# Neural-network predictions for materials that may not exist (not first-principles results)

Q: What does ML-r²SCAN+U+rVV10 give for the potassium iron oxide K6Fe2O5 [C2/m]?
A: The stiffness coefficient c13 is 28 GPa.

Q: What does ML-r²SCAN give for the Mg-Ta-Pd compound Mg2TaPd9 [P4/mmm]?
A: The stiffness coefficient c13 is 138 GPa.

Q: What does ML-r²SCAN give for Y2ZnGe2 [C2/m]?
A: The stiffness coefficient c13 is 40 GPa.

Task: estimate the ML-r²SCAN result for As2Ir2LaMg4SbSi [Cmm2].
Answer: stiffness coefficient c13 63 GPa

Task: estimate the ML-r²SCAN result for Ti6Al9Mo3Pd3Rh5 [Cmm2].
Answer: stiffness coefficient c13 126 GPa

Q: What does ML-r²SCAN give for Ho3Ir2Ge3 [Cmcm]?
A: The stiffness coefficient c13 is 80 GPa.

Task: estimate the ML-r²SCAN result for the Mn-Cu compound MnCu3 [P4/mmm].
Answer: stiffness coefficient c13 122 GPa

Q: What does ML-r²SCAN give for Ba2PdIr2 [Immm]?
A: The stiffness coefficient c13 is 42 GPa.

Task: estimate the ML-r²SCAN result for La2NiPt3Sn4TiZn [R3m].
Answer: stiffness coefficient c13 84 GPa

Task: estimate the ML-r²SCAN result for the In-Ga-Fe-Sn compound In3Ga20FeSn4 [P4/mmm].
Answer: stiffness coefficient c13 44 GPa

Q: What does ML-r²SCAN+rVV10 give for RbHCl [R-3m]?
A: The stiffness coefficient c13 is 9 GPa.

Task: estimate the ML-r²SCAN result for Ag2GaNi2Pd9Sc4 [C2/m].
Answer: stiffness coefficient c13 109 GPa

Q: What does ML-r²SCAN+rVV10 give for Ba2CaS3 [Immm]?
A: The stiffness coefficient c13 is 33 GPa.

Q: What does ML-r²SCAN give for Ba2ScInO6 [R-3m]?
A: The stiffness coefficient c13 is 73 GPa.

Task: estimate the ML-r²SCAN result for the scandium gallium oxide ScGa3O6 [R-3m].
Answer: stiffness coefficient c13 113 GPa

Task: estimate the ML-r²SCAN result for the hafnium titanium manganese germanide HfTiMn2Ge2 [I4mm].
Answer: stiffness coefficient c13 57 GPa

Q: What does ML-r²SCAN give for Gd10Ga6Mo5O36 [P21/c]?
A: The stiffness coefficient c13 is 133 GPa.

Q: What does ML-r²SCAN give for the lithium germanide LiGe [I4_1/a]?
A: The stiffness coefficient c13 is 23 GPa.

Q: What does ML-r²SCAN give for the Nb-Sc compound Nb8Sc [I4/mmm]?
A: The stiffness coefficient c13 is 122 GPa.

Q: What does ML-r²SCAN give for the Ca-Na-Zn compound CaNaZn [C2/m]?
A: The stiffness coefficient c13 is 13 GPa.

Q: What does ML-r²SCAN give for the La-Ni-Co compound La6NiCo5 [Immm]?
A: The stiffness coefficient c13 is 39 GPa.

Task: estimate the ML-r²SCAN result for the Sc-Al-Au-Zn compound Sc4AlAu2Zn [R-3m].
Answer: stiffness coefficient c13 56 GPa

Task: estimate the ML-r²SCAN+U result for FeSiV3O11 [R-3c].
Answer: stiffness coefficient c13 34 GPa

Task: estimate the ML-r²SCAN result for the terbium zirconium iron silicide Tb2ZrFeSi2 [P-4m2].
Answer: stiffness coefficient c13 57 GPa

Task: estimate the ML-r²SCAN result for La2NbO4Sb2V2 [P2/m].
Answer: stiffness coefficient c13 61 GPa

Q: What does ML-r²SCAN give for the strontium gallium antimonide Sr5Ga5Sb [P-6m2]?
A: The stiffness coefficient c13 is 21 GPa.

Task: estimate the ML-r²SCAN result for the Sm-Pd-Ag compound SmPd2Ag [P4/mmm].
Answer: stiffness coefficient c13 93 GPa

Q: What does ML-r²SCAN+rVV10 give for the Sr-Fe-Ir compound Sr6FeIr [C2/m]?
A: The stiffness coefficient c13 is 11 GPa.

Task: estimate the ML-r²SCAN result for the barium gold germanide BaAu6Ge2 [P4/mmm].
Answer: stiffness coefficient c13 81 GPa

Task: estimate the ML-r²SCAN result for the La-Rh-Pd-Ga compound LaRhPdGa [R3m].
Answer: stiffness coefficient c13 69 GPa

Task: estimate the ML-r²SCAN result for the calcium rhodium palladium silicide CaRh2PdSi [P4/mmm].
Answer: stiffness coefficient c13 102 GPa

Q: What does ML-r²SCAN give for the Ta-Zr-Mo compound TaZrMo4 [Cmmm]?
A: The stiffness coefficient c13 is 151 GPa.